Properties predicted by machine learning for materials that may not exist (not calculations):

[ML-r²SCAN+rVV10 with HSE06 band edges] monolayer PbI2 on RuO2(110) (remark: this method failed a lab check): electron barrier = 1.2 eV
[ML-r²SCAN+rVV10 with HSE06 band edges] monolayer BiOBr on ZrTe2 (remark: this method failed a lab check): electron barrier = 0.1 eV
[ML-r²SCAN+rVV10 with HSE06 band edges] In(001)/1L SnS2 junction (remark: this method failed a lab check): electron barrier = 0.2 eV
[ML-r²SCAN+rVV10 with HSE06 band edges] TiC(100)/1L α-In2Se3 (tetrahedral In down) junction (remark: this method failed a lab check): electron barrier = 0.6 eV
[ML-r²SCAN+rVV10 with HSE06 band edges] monolayer WS2 on Cu3Au(111) (remark: this method failed a lab check): electron barrier = 0.6 eV
[ML-r²SCAN+rVV10 with HSE06 band edges] ZrSiTe/1L ZrSe2 junction (remark: this method failed a lab check): electron barrier = 0.3 eV
[ML-r²SCAN+rVV10 with HSE06 band edges] NiTe2/1L ZrNCl junction (remark: this method failed a lab check): electron barrier = 0.2 eV
[ML-r²SCAN+rVV10 with HSE06 band edges] Nb(110)/1L MoTe2 junction (remark: this method failed a lab check): electron barrier = 0.6 eV
[ML-r²SCAN+rVV10 with HSE06 band edges] monolayer GaTe on As(01-12) (remark: this method failed a lab check): electron barrier = 0.8 eV
[ML-r²SCAN+rVV10 with HSE06 band edges] NbS2/1L SnO junction (remark: this method failed a lab check): electron barrier = 3.2 eV
[ML-r²SCAN+rVV10 with HSE06 band edges] monolayer SnS2 on Fe(110) (remark: this method failed a lab check): electron barrier = 0.8 eV
[ML-r²SCAN+rVV10 with HSE06 band edges] CoSi2(111)/1L GaTe junction (remark: this method failed a lab check): electron barrier = 1.3 eV
[ML-r²SCAN+rVV10 with HSE06 band edges] Pb(110)/1L MoSi2N4 junction (remark: this method failed a lab check): electron barrier = 0.1 eV
[ML-r²SCAN+rVV10 with HSE06 band edges] monolayer Bi2Se3 on Cd(10-10) (remark: this method failed a lab check): electron barrier = -0.8 eV
[ML-r²SCAN+rVV10 with HSE06 band edges] Rh(100)/1L BiOBr junction (remark: this method failed a lab check): electron barrier = -0.4 eV
[ML-r²SCAN+rVV10 with HSE06 band edges] RhTe2/1L MoS2 junction (remark: this method failed a lab check): electron barrier = 0.8 eV
[ML-r²SCAN+rVV10 with HSE06 band edges] monolayer MoSe2 on TaSe2 (remark: this method failed a lab check): electron barrier = 1.6 eV
[ML-r²SCAN+rVV10 with HSE06 band edges] Nb(110)/1L PbI2 junction (remark: this method failed a lab check): electron barrier = 1.1 eV
[ML-r²SCAN+rVV10 with HSE06 band edges] Al(111)/1L PtS2 junction (remark: this method failed a lab check): electron barrier = 1.0 eV
[ML-r²SCAN+rVV10 with HSE06 band edges] monolayer PdS2 on Rh(100) (remark: this method failed a lab check): electron barrier = 0.8 eV
[ML-r²SCAN+rVV10 with HSE06 band edges] Os(10-10)/1L HfSe2 junction (remark: this method failed a lab check): electron barrier = 0.4 eV
[ML-r²SCAN+rVV10 with HSE06 band edges] Ca2N/1L BiOBr junction (remark: this method failed a lab check): electron barrier = -0.7 eV
[ML-r²SCAN+rVV10 with HSE06 band edges] NbSe2/1L PdS2 junction (remark: this method failed a lab check): electron barrier = 1.5 eV
[ML-r²SCAN+rVV10 with HSE06 band edges] monolayer GaTe on Cd(10-10) (remark: this method failed a lab check): electron barrier = 0.5 eV